Q: What does ML-DFT (r2SCAN) give for a (103)-oriented surface of tetragonal Sb1 Te1 Ti1 (space group P4/nmm, no. 129)?
A: The work function is 4.56 eV.

Task: estimate the ML-DFT (r2SCAN) result for monoclinic Mg1 O7 Se2 (space group P2_1/c, no. 14).
Answer: electron effective mass 0.71 electron masses

Task: estimate the ML-r²SCAN+rVV10 result for orthorhombic Ba1 Bi2 Pd1 (space group Cmmm, no. 65).
Answer: formation energy -0.73 eV per atom

Task: estimate the ML-r²SCAN+rVV10 result for bilayer Ni2BiTe2 (remark: this method failed a lab check).
Answer: work of separation 0.443 J/m²

Q: What does ML-DFT (r2SCAN) give for In in Al at 400 K?
A: The free energy of segregation to grain boundaries is -0.52 eV.

Task: estimate the ML-DFT (r2SCAN) result for an AlMg/amorphous HfO2 stack (remark: a learned potential made the glass).
Answer: unrelaxed work of separation 1.97 J/m²

Task: estimate the ML-r²SCAN with HSE06's shift result for amorphous Y-doped SiO2 (17 cation % Y) (remark: a learned potential made the glass; this method failed a lab check).
Answer: predicted Tauc gap 6.68 eV

Q: What does ML-r²SCAN and r²SCAN+rVV10 give for TlErS2 (space group R-3m)?
A: The static dielectric constant is 21.8.

Task: estimate the ML-DFT (r2SCAN) result for InWO4F (space group C2/m).
Answer: electron effective mass 2.53 electron masses

Q: What does ML-r²SCAN+rVV10 give for a Ti(0001) contact to α-In2Se3 monolayer (octahedral In down)?
A: The unrelaxed work of separation is 6.54 J/m².

Q: What does ML-HSE06+SOC give for the junction between In0.75Ga0.25As0.8125P0.1875 and AlP0.5As0.5 on GaAs(001) (remark: this method failed a lab check)?
A: The hole barrier from the first layer into the second is 0.88 eV.

Task: estimate the ML-r²SCAN+rVV10 result for Cu(001) in contact with Ga2O3(11−20) (corundum structure) (remark: this method failed a lab check).
Answer: work of separation 1.41 J/m²

Q: What does ML-r²SCAN+rVV10 on a learned potential's paths give for S vacancy (Vac_S) diffusion in rhombohedral In1 Na2 S4 Sc1 (space group R-3m, no. 166) (ion charge: -2, path: the easiest)?
A: The migration barrier is 1.10 eV.

Task: estimate the ML-r²SCAN+rVV10 with HSE06 band edges result for V(110) on Al-ended LiAlO2(101) (γ-LiAlO2 structure).
Answer: electron barrier 2.55 eV

Task: estimate the ML-r²SCAN+rVV10 result for rhombohedral Au1 Bi1 Se2 (space group R-3m, no. 166) (at a temperature of 300 K).
Answer: isotopically pure lattice thermal conductivity 2.26 W/(m K)

Task: estimate the ML-r²SCAN+U result for triclinic Cd7 Fe6 O20 Sr1 Ti2 (space group P1, no. 1).
Answer: formation energy -1.87 eV per atom